Crystal; Space group; Method; Energy of the lowest plasmon mode [eV]
PdRhY₄; P2/m, monoclinic; ML-r2SCAN+rVV10; 11.8
Ti₂BiAu₁₅; P1, triclinic; ML-DFT-r2SCAN; 11.6
WTeS; P3m1, trigonal; ML-r2SCAN+rVV10; 20.2
Ba₂YHfS₆; Fm3̄m, cubic; ML-r2SCAN+rVV10; 0.6
CaLaHg₂Ge₂; P4mm, tetragonal; ML-DFT-r2SCAN; 12.3
AcMnPtO₆; P312, trigonal; ML-DFT-r2SCAN; 3.6
SnB; C2, monoclinic; ML-DFT-r2SCAN; 16.0
Ag₆NiAl₅; Immm, orthorhombic; ML-DFT-r2SCAN; 12.0
La₄SnAsS₂; P2/m, monoclinic; ML-r2SCAN+rVV10; 12.1
ScPt₁₂B₆; Cmc2₁, orthorhombic; ML-DFT-r2SCAN; 20.0
Ce₂Mg₃In₉PPd₂; I4mm, tetragonal; ML-DFT-r2SCAN; 12.1
La₄GaSbN; Cmcm, orthorhombic; ML-r2SCAN+rVV10; 11.6